Q: What does ML-DFT-r2SCAN give for cubic Ag13Sc (Fm-3c, #226)?
A: The spectral reflectance R(λ) at 450 nm is 70.2 %.

Q: What does ML-DFT-r2SCAN give for monoclinic Al2Mg3Ba3Sb2C4 (C2/c, #15)?
A: The electronic polarisability is 45.9 Å³ per formula unit.

Task: estimate the ML-DFT-r2SCAN result for orthorhombic TaAg2F7 (Pban, #50).
Answer: band-gap shift per unit pressure -33 meV/GPa

Q: What does ML-HSE06 + SOC give for the In0.9375Al0.0625As0.6875Sb0.3125/Al0.0625In0.9375As0.3125Sb0.6875 interface on GaSb(001)?
A: The estimated Eg(first layer) is 0.151 eV.